Approximate values: calculated results with some random noise added.

The work of separation for Imma SiB3(010) on I4/m Ba2CaWO6(112), according to approximate r2SCAN+rVV10, is about 2.27 J/m².
The value we adopt for the approximate r2SCAN+rVV10 work of separation of a film of TiN(100) [Fm-3m] on Ni3P(110) [I-4] is 1.96 J/m².
If you need the work of separation for the interface between Cu3Au(111) and TiSi2(111) (C49 type), approximate r2SCAN+rVV10 gives 2.15 J/m².
Q: What is the approximate r2SCAN+rVV10 work of separation for a film of ThNi2(10-11) [P6/mmm] on SiC(110) [F-43m] (remark: this method failed a lab check: work of separation)? A: 2.64 J/m².
In the case of a film of CeO2(111) [Fm-3m] on Cu2CdSiSe4(010) [Pmn21], the work of separation from approximate r2SCAN+rVV10 is about 0.6 J/m².
Question: For a film of Sc4C3(110) [I-43d] on LiZnP(110) [F-43m], what is the work of separation in approximate r2SCAN+rVV10? Answer: 1.3 J/m².
The approximate r2SCAN+rVV10 result for the work of separation of the interface between CuZn(110) and Mo-terminated CuAl2-type Mo2B(001) is 4.10 J/m².
For Imma BaAg2(112) on P42/mnm TiO2(100) (remark: this method failed a lab check: work of separation), we find the approximate r2SCAN+rVV10 work of separation to be 1.29 J/m².
The entry for a film of W(100) [Im-3m] on GeTe(11-20) [R3m] (remark: this method failed a lab check: work of separation) records the approximate r2SCAN+rVV10 work of separation as about 3.22 J/m².
For the work of separation of a film of TaN(11-20) [P-62m] on Sb2Te3(0001) [R-3m] (remark: this method failed a lab check: work of separation), approximate r2SCAN+rVV10 yields 0.73 J/m².
The approximate r2SCAN+rVV10 prediction for the work of separation of I4/mcm TlInSe2(211) on Fm-3m MgO(100) is about 0.7 J/m².
The work of separation for Pnnm NiSb2(010) on I4/mcm Fe2B(001), according to approximate r2SCAN+rVV10, is about 2.4 J/m².
